Estimated by a model fitted to DFT

The Ta_Mo–Zn_Mo pair in 2H-MoS2 was studied in ML-estimated HSE06, where its binding energy (positive if they attract) (Ta_Mo(-1) + Zn_Mo(0) + h⁺ → Ta_Mo–Zn_Mo(0)) equals 0.33 eV.
Within ML-r2SCAN, V_O-mediated N_O diffusion in In2O3 (space group Ia-3, No. 206) (bixbyite, q=-1) is found to have a migration barrier of 2.38 eV.
Within ML-HSE06, the Bi_C–Cl_C pair in 4H-SiC (remark: shallow levels aren't counted) is found to have a transition level above valence band (0/-1) of 2.77 eV.
Within ML-predicted HSE06, the Zn_Ga–Co_i pair in monoclinic Ga2O3 is found to have a binding energy (positive if they attract) (between neutral defects) of 3.89 eV.
The Ge_Zn–V_Ga pair in InGaZnO4 (space group P2/m, No. 10) (an ordered alloy) was studied in surrogate HSE06, where its binding energy (positive if they attract) (Ge_Zn(+2) + v_Ga(-2) → Ge_Zn–v_Ga(0)) equals 1.79 eV.
Within ML-predicted HSE06, the Mo_Cd–Si_Cd pair in sphalerite-type CdTe (remark: shallow levels aren't counted) is found to have a transition level above valence band (+2/0) of 1.28 eV.
The Ba_Ga–Te_As pair in CuAu-I ordered InGaAs2 (space group P-4m2, No. 115) (an ordered alloy) was studied in estimated HSE06 (remark: shallow levels aren't counted), where its transition level above valence band (+1/0) equals 0.02 eV.
The C_Hf–Ta_Hf pair in monoclinic HfO2 (space group P21/c, No. 14) was studied in estimated HSE06 (remark: shallow levels aren't counted), where its transition level above valence band (+2/+1) equals 0.54 eV.
As diffusing interstitially in ZrSiO4 (space group I41/amd, No. 141) (zircon-type, q=-1) was studied in ML-predicted HSE06, where its migration barrier equals 0.65 eV.
Be diffusing interstitially in Sc2O3 (space group Ia-3, No. 206) (bixbyite, q=+2) was studied in surrogate r2SCAN, where its migration barrier equals 1.79 eV.
Within estimated HSE06, the Be_i–Cr_i pair in diamond (C) is found to have a binding energy (positive if they attract) (Be_i(0) + Cr_i(0) → Be_i–Cr_i(0)) of 2.34 eV.
The C_Ge–C_i pair in zincblende SiGe (an ordered alloy) was studied in surrogate HSE06 (remark: shallow levels aren't counted), where its transition level above valence band (0/-1) equals 0.93 eV.